Machine-learning estimates, not calculations

With ML-estimated r2SCAN+rVV10, we obtain for Rh(100) [Fm3̄m] deposited on LaCuO₃(112̄0) [R3̄c] a work of separation of 2.91 J/m².
Calculations on ThSe(100) [Fm3̄m] deposited on Mo₃B₂(201) [P4/mbm] with ML-estimated r2SCAN+rVV10 yield a work of separation of 2.44 J/m².
With ML-estimated r2SCAN+rVV10, we obtain for Pd(110) [Fm3̄m] deposited on NiGe(101) [Pnma] a work of separation of 3.91 J/m².
With ML-estimated r2SCAN+rVV10, we obtain for Cu₂SnTe₃(010) [Imm2] deposited on MgCu₂(111) [Fd3̄m] a work of separation of 1.41 J/m².
Calculations on PdAs₂(111) [Pa3̄] deposited on V₆C₅(0001) [P3₁12] with ML-estimated r2SCAN+rVV10 yield a work of separation of 3.13 J/m².
With ML-estimated r2SCAN+rVV10, we obtain for Cu₃Ge(100) [Pmmn] deposited on CaMg₂N₂(101̄1) [P3̄m1] (remark: this method failed a lab check: work of separation) a work of separation of 1.14 J/m².
Calculations on Fm-3m NdSb(100) on Fm-3m SrTe(100) with ML-estimated r2SCAN+rVV10 (remark: this method failed a lab check: work of separation) yield a work of separation of 0.89 J/m².
Calculations on Sc₂O₂S(0001) [P6₃/mmc] deposited on YNiSb(110) [F4̄3m] with ML-estimated r2SCAN+rVV10 yield a work of separation of 1.1 J/m².
With ML-estimated r2SCAN+rVV10, we obtain for Cmcm Hf3AlN(021) on Im-3m Fe(110) a work of separation of 4.45 J/m².
With ML-estimated r2SCAN+rVV10, we obtain for Fm-3m Rh(100) on Im-3m W(100) a work of separation of 6.01 J/m².
Calculations on Fm-3m Ni(110) on Fm-3m LaBi(100) with ML-estimated r2SCAN+rVV10 yield a work of separation of 2.56 J/m².
With ML-estimated r2SCAN+rVV10, we obtain for Au(110) [Fm3̄m] deposited on HgCdO₂(111̄) [C2/m] (remark: this method failed a lab check: work of separation) a work of separation of 1.11 J/m².
Calculations on Pm-3m YbHg(100) on Pm-3m LaZn(110) with ML-estimated r2SCAN+rVV10 yield a work of separation of 2 J/m².
Calculations on ZrH₂(101) [I4/mmm] deposited on CdP₂(100) [Pna2₁] with ML-estimated r2SCAN+rVV10 (remark: this method failed a lab check: work of separation) yield a work of separation of 1.06 J/m².
With ML-estimated r2SCAN+rVV10, we obtain for PdCu₃(110) [Pm3̄m] deposited on SnO(001) [P4/nmm] (remark: this method failed a lab check: work of separation) a work of separation of 1.64 J/m².
Calculations on NdScO₃(100) [Pnma] deposited on LaCrO₃(100) [Pnma] with ML-estimated r2SCAN+rVV10 yield a work of separation of 3.22 J/m².
With ML-estimated r2SCAN+rVV10, we obtain for P63/mmc Zn(10-10) on R-3 CaMgC2O6(10-14) (remark: this method failed a lab check: work of separation) a work of separation of 0.43 J/m².
With ML-estimated r2SCAN+rVV10, we obtain for F-43m ScNiSb(110) on F-43m DyNiSb(110) a work of separation of 2.84 J/m².
Calculations on Fm-3m TiN(100) on P63/m Ti3Se4(10-10) with ML-estimated r2SCAN+rVV10 yield a work of separation of 1.37 J/m².
With ML-estimated r2SCAN+rVV10, we obtain for HfC(100) [Fm3̄m] deposited on NbRh₃(110) [Pm3̄m] a work of separation of 3.19 J/m².
Calculations on Mo₃B₂(201) [P4/mbm] deposited on Ba₂BiSbO₆(112̄0) [R3̄] with ML-estimated r2SCAN+rVV10 (remark: this method failed a lab check: work of separation) yield a work of separation of 2.14 J/m².
With ML-estimated r2SCAN+rVV10, we obtain for Ca(111) [Fm3̄m] deposited on AlTi₄N₃(0001) [P6₃/mmc] a work of separation of 2.29 J/m².
Calculations on P63/mmc Ru(0001) on P3121 BeF2(10-11) with ML-estimated r2SCAN+rVV10 (remark: this method failed a lab check: work of separation) yield a work of separation of 0.73 J/m².
With ML-estimated r2SCAN+rVV10, we obtain for FeAl₆(111) [Cmcm] deposited on Cr₂AlC(0001) [P6₃/mmc] a work of separation of 4.44 J/m².